## Ti6IrGa5 [Immm]
ML-r²SCAN results
B0: 138 GPa

## amorphous Mg57Hf43 oxide
ML-r²SCAN results
remark: a learned potential made the glass
εs: 15

## amorphous Si0.8In0.2O1.9/GaN interface
ML-r2SCAN with hybrid band edges results
remark: a learned potential made the glass; this method failed a lab check
electron barrier height: 1.7 eV

## CoAl(110)/SnO2(101) (rutile type)
ML-r2SCAN+rVV10 results
remark: this method failed a lab check
W_sep: 2.6 J m-2

## Pt3Sn contact on InGaP2(110)
ML-r²SCAN results
interface energy per unit area: 0.0 J m-2

## PdGe on c-BN(001)
ML-r²SCAN results
interface energy per unit area: 4.8 J m-2

## Zn4Ta2O9 [P321]
ML-HSE06 results
total (electronic + ionic) dielectric constant: 20

## amorphous Si-Ta-O-N (cation ratio Si:Ta = 87:13, N/(N+O) = 0.28)
ML-r²SCAN results
remark: a learned potential made the glass
estimated Eg (with band tails): 2.5 eV

## Sn8RuS15 [R3]
ML-r2SCAN+rVV10 results
modulus of rigidity (G): 26 GPa

## Nb3FeC [Cmcm]
ML-r²SCAN results
Drude plasma frequency: 2.4 eV

## TiAl contact on AlGaN2(000-1)
ML-r2SCAN with HSE06 band edges results
remark: this method failed a lab check
Schottky barrier height for electrons: 1.1 eV

## CaBaSi3 [Cmcm]
ML-r²SCAN results
Drude plasma frequency: 3.3 eV